# ML estimates for real and hypothetical materials (not simulated directly)

When a dilute Al solute in fcc Ag is calculated with ML-DFT (r2SCAN), the E_sol relative to the pure solute element is -0.16 eV.
When a dilute Al solute in alpha-Cr is calculated with ML-DFT (r2SCAN), the E_sol relative to the pure solute element is -0.40 eV.
When a dilute Si solute in Sn [Fd-3m] is calculated with ML-DFT (r2SCAN), the E_sol relative to the pure solute element is 0.75 eV.
When a dilute S solute in Zn [Fm-3m] is calculated with ML-DFT (r2SCAN), the E_sol relative to the pure solute element is 0.71 eV.
When a dilute Mo solute in Bi [R-3m] is calculated with ML-r2SCAN+rVV10, the E_sol relative to the pure solute element is 3.15 eV.
When a dilute Tl solute in face-centered cubic Rh is calculated with ML-DFT (r2SCAN), the E_sol relative to the pure solute element is 1.01 eV.